Estimates for ideal, clean interfaces

surrogate r²SCAN+rVV10 gives Ta₅Si₃ (211) covered by Mo (110) a W_sep of 4.84 J m⁻².
surrogate r²SCAN+rVV10 predicts that SrBiO₃ (10-1) covered by tetragonal HfO₂ (100) has a W_sep of 2.06 J m⁻².
surrogate r²SCAN+rVV10 predicts that V₃Sn (100) covered by TaP (001) has a W_sep of 4.78 J m⁻².
surrogate r²SCAN+rVV10 predicts that Cs₂SnCl₆ (110) covered by Fe₃Al₂Si₄ (010) (remark: this method failed a lab check: work of separation) has a W_sep of 1.29 J m⁻².
surrogate r²SCAN+rVV10 predicts that Fm-3m HoTe(100) on P63/mmc BN(0001) (remark: this method failed a lab check: work of separation) has a W_sep of 0.31 J m⁻².
surrogate r²SCAN+rVV10 gives NiB (010) covered by PtGe₂ (101) a W_sep of 2.18 J m⁻².
surrogate r²SCAN+rVV10 predicts that P6/mmm NbAu2(10-10) on Pnma CuSbS2(001) (remark: this method failed a lab check: work of separation) has a W_sep of 2.87 J m⁻².
surrogate r²SCAN+rVV10 predicts that KLaS₂ (10-14) covered by PbSe (100) has a W_sep of 0.81 J m⁻².
surrogate r²SCAN+rVV10 predicts that P-42m AgIn5Se8(001) on P4/nmm Ba2OTe(001) has a W_sep of 0.5 J m⁻².
surrogate r²SCAN+rVV10 gives Dy₂O₃ (110) covered by YPt₂ (110) (remark: this method failed a lab check: work of separation) a W_sep of 1.92 J m⁻².
surrogate r²SCAN+rVV10 predicts that Pm-3m Na3OCl(100) on Pnma ThS2(100) has a W_sep of 0.59 J m⁻².
surrogate r²SCAN+rVV10 gives the MoSi-terminated A15-structured Mo₃Si (001)/Pt (111) interface (remark: this method has passed no lab check, and failed one on pairs that react) a W_sep of 4.85 J m⁻².
surrogate r²SCAN+rVV10 gives SrPd₅ (0001) covered by Ni₅Ge₃ (100) a W_sep of 3.4 J m⁻².
surrogate r²SCAN+rVV10 gives P4/mmm TiAl(101) on Fm-3m HfN(100) a W_sep of 2.4 J m⁻².
surrogate r²SCAN+rVV10 gives SrSnO₃ (101) covered by Cu₂ZnSnSe₄ (001) a W_sep of 1.62 J m⁻².
surrogate r²SCAN+rVV10 gives Hf (10-11) covered by Dy (0001) a W_sep of 2.91 J m⁻².
surrogate r²SCAN+rVV10 gives CaO (100) covered by SrZnF₄ (001) a W_sep of 0.77 J m⁻².
surrogate r²SCAN+rVV10 gives P63/mcm Sc5Si3(10-10) on P4/mmm TiAl(110) a W_sep of 2.77 J m⁻².
surrogate r²SCAN+rVV10 predicts that NbIr (110) covered by PdTe (10-10) has a W_sep of 2.8 J m⁻².
surrogate r²SCAN+rVV10 predicts that Os (10-10) covered by Zr₅Al₃C (10-10) has a W_sep of 4.84 J m⁻².
surrogate r²SCAN+rVV10 gives PrMg (100) covered by TaN (10-10) (P-6m2) a W_sep of 2.65 J m⁻².
surrogate r²SCAN+rVV10 predicts that CuZn(110) on CaTiO3(001) (orthorhombic perovskite structure) (remark: this method failed a lab check: a work of adhesion's change between two substrates) has a W_sep of 0.87 J m⁻².
surrogate r²SCAN+rVV10 gives Mo₂C (010) covered by AlB2-type YSi₂ (10-11) a W_sep of 3.41 J m⁻².
surrogate r²SCAN+rVV10 predicts that fcc Co (111) covered by Ti₂GaN (0001) has a W_sep of 5.31 J m⁻².
surrogate r²SCAN+rVV10 predicts that the Sn-terminated orthorhombic perovskite-structured CaSnO₃ (010)/Pd (001) interface (remark: this method failed a lab check: a work of adhesion's change between two substrates) has a W_sep of 1.96 J m⁻².
surrogate r²SCAN+rVV10 gives 1T'-MoTe₂ (001) covered by Pd₂Si (11-21) a W_sep of 0.88 J m⁻².
surrogate r²SCAN+rVV10 predicts that Sr₃V₂O₈ (01-12) covered by Tc (0001) (remark: this method failed a lab check: work of separation) has a W_sep of 1.07 J m⁻².
surrogate r²SCAN+rVV10 gives Ru₅Si₃ (110) covered by YGe₃ (010) a W_sep of 4.07 J m⁻².
surrogate r²SCAN+rVV10 gives NdSF (001) covered by NaF (100) a W_sep of 0.35 J m⁻².
surrogate r²SCAN+rVV10 gives KMgF₃ (110) covered by ScSe (100) (remark: this method failed a lab check: work of separation) a W_sep of 0.88 J m⁻².
surrogate r²SCAN+rVV10 gives Ta₂Ni (110) covered by monoclinic MoO₂ (010) a W_sep of 3.99 J m⁻².
surrogate r²SCAN+rVV10 gives GaP (110) covered by Cu (100) (remark: this method failed a lab check: work of separation) a W_sep of 1.82 J m⁻².